Bear in mind that RbMn4Bi3O9 (P2/c) has an ML-estimated shear modulus of 32.0 GPa.